Surrogate-model predictions

According to ML-estimated r2SCAN+rVV10, MgSiAs<sub>2</sub>(101) covered by YIr<sub>2</sub>(100) (remark: this method failed a lab check: work of separation) has a work of separation of 2.5 J/m^2.

At the ML-estimated r2SCAN+rVV10 level, CuBS<sub>2</sub>(110) covered by TiAl(001) (remark: this method failed a lab check: work of separation) shows a work of separation of 3.2 J/m^2.

At the ML-estimated r2SCAN+rVV10 level, K<sub>3</sub>P(10-10) covered by Pd<sub>3</sub>Sn(110) (remark: this method failed a lab check: work of separation) shows a work of separation of 1.3 J/m^2.

At the ML-estimated r2SCAN+rVV10 level, Li<sub>2</sub>Se(110) covered by Cu(110) (remark: this method failed a lab check: work of separation) shows a work of separation of 1.2 J/m^2.

According to ML-estimated r2SCAN+rVV10, YNiBi(100) covered by VB(010) (remark: this method failed a lab check: work of separation) has a work of separation of 2.9 J/m^2.

According to ML-estimated r2SCAN+rVV10, CaI<sub>2</sub>(0001) covered by MgGeP<sub>2</sub>(001) has a work of separation of 0.2 J/m^2.

At the ML-estimated r2SCAN+rVV10 level, KI(110) covered by Sr<sub>2</sub>SnS<sub>4</sub>(010) shows a work of separation of 0.4 J/m^2.

According to ML-estimated r2SCAN+rVV10, P-6m2 LiPd(10-10) on Pm-3m TbMg(110) has a work of separation of 2.9 J/m^2.

According to ML-estimated r2SCAN+rVV10, I4/mmm In(110) on Pm-3m Ba3SnO(111) has a work of separation of 1.4 J/m^2.

According to ML-estimated r2SCAN+rVV10, Sm<sub>2</sub>O<sub>2</sub>Te(103) covered by Hf<sub>2</sub>Ge(101) (remark: this method failed a lab check: work of separation) has a work of separation of 1.6 J/m^2.

According to ML-estimated r2SCAN+rVV10, cubic TaN(100) covered by WN(0001) has a work of separation of 5.2 J/m^2.

According to ML-estimated r2SCAN+rVV10, CuBS<sub>2</sub>(110) covered by MgBe<sub>2</sub>N<sub>2</sub>(10-11) has a work of separation of 0.5 J/m^2.

According to ML-estimated r2SCAN+rVV10, LaYO<sub>3</sub>(001) covered by Si<sub>2</sub>N<sub>2</sub>O(100) has a work of separation of 3.2 J/m^2.

At the ML-estimated r2SCAN+rVV10 level, Ta<sub>2</sub>C(01-11) covered by LaCd(110) shows a work of separation of 2.6 J/m^2.

According to ML-estimated r2SCAN+rVV10, CaAgP(0001) covered by CaSO<sub>4</sub>(100) has a work of separation of 0.8 J/m^2.

At the ML-estimated r2SCAN+rVV10 level, TiO<sub>2</sub>(101) (P4<sub>2</sub>/mnm) covered by MnAl(001) (remark: this method failed a lab check: work of separation) shows a work of separation of 2 J/m^2.

According to ML-estimated r2SCAN+rVV10, ZrSi(001) covered by TiSb<sub>2</sub>(110) has a work of separation of 2.1 J/m^2.

At the ML-estimated r2SCAN+rVV10 level, tetragonal HfO<sub>2</sub>(001) covered by LiTl(111) (remark: this method failed a lab check: work of separation) shows a work of separation of 1 J/m^2.

According to ML-estimated r2SCAN+rVV10, AlInN<sub>2</sub>(010) [wurtzite (10-10)] covered by Ni<sub>3</sub>S<sub>2</sub>(10-11) (remark: this method failed a lab check: work of separation) has a work of separation of 1.4 J/m^2.

At the ML-estimated r2SCAN+rVV10 level, Ima2 Ca2Ga2O5(010) on R-3 ZnPtF6(01-12) shows a work of separation of 1.4 J/m^2.

According to ML-estimated r2SCAN+rVV10, Ti<sub>5</sub>Al<sub>2</sub>C<sub>3</sub>(0001) covered by Au(100) has a work of separation of 4.4 J/m^2.

At the ML-estimated r2SCAN+rVV10 level, P6/mmm LaGa2(0001) on P63/mmc Zr(10-11) shows a work of separation of 3.1 J/m^2.

At the ML-estimated r2SCAN+rVV10 level, LuNiSb(110) covered by ZrSiO<sub>4</sub>(100) shows a work of separation of 1.8 J/m^2.

At the ML-estimated r2SCAN+rVV10 level, P4132 Nb3Al2C(100) on Pm-3n Cr3Si(100) shows a work of separation of 4.5 J/m^2.

At the ML-estimated r2SCAN+rVV10 level, CaZnF<sub>4</sub>(101) covered by Pd<sub>7</sub>Se<sub>4</sub>(110) (remark: this method failed a lab check: work of separation) shows a work of separation of 0.7 J/m^2.

At the ML-estimated r2SCAN+rVV10 level, HgIn(10-14) covered by PdCoO<sub>2</sub>(01-12) shows a work of separation of 1.5 J/m^2.

At the ML-estimated r2SCAN+rVV10 level, Ca<sub>3</sub>GeO(121) covered by Co<sub>2</sub>MnAl(110) (remark: this method failed a lab check: work of separation) shows a work of separation of 1.6 J/m^2.

At the ML-estimated r2SCAN+rVV10 level, ScAl<sub>3</sub>C<sub>3</sub>(0001) covered by PdTe<sub>2</sub>(0001) (remark: this method failed a lab check: work of separation) shows a work of separation of 1.4 J/m^2.

At the ML-estimated r2SCAN+rVV10 level, Ag(100) covered by Mo<sub>2</sub>B(211) shows a work of separation of 2.6 J/m^2.

At the ML-estimated r2SCAN+rVV10 level, CuBSe<sub>2</sub>(101) covered by SrCu<sub>2</sub>O<sub>2</sub>(101) shows a work of separation of 1.3 J/m^2.

At the ML-estimated r2SCAN+rVV10 level, cubic C(100) covered by AlGaAs<sub>2</sub>(100) [zincblende (110)] shows a work of separation of 3.1 J/m^2.

According to ML-estimated r2SCAN+rVV10, SrSnO<sub>3</sub>(001) covered by AlInAs<sub>2</sub>(112) [zincblende (110)] has a work of separation of 1.7 J/m^2.